Approximate values from a learned model for known or invented materials.

[ML-HSE06+SOC] junction between GaSb0.9375As0.0625 and Al0.8125In0.1875As grown on GaSb(001) (remark: this method failed a lab check): Ec(In0.1875Al0.8125As) - Ec(GaAs0.0625Sb0.9375) = 0.05 eV
[ML-r²SCAN+rVV10 on a learned potential's paths] MgErCsTe3 [Cmcm], vacancy-mediated cesium self-diffusion, ion charge: 2, path: the easiest: activation barrier for hopping = 0.90 eV
[ML-r²SCAN+rVV10] 1L-α-In2Se3 (tetrahedral In down)/Mg(10-10): unrelaxed work of adhesion = 1.10 J m⁻²
[ML-r²SCAN+U] FeGd3O6 [Cmc2_1] (remark: without LO-TO splitting): highest optical phonon frequency at Γ = 650 cm^-1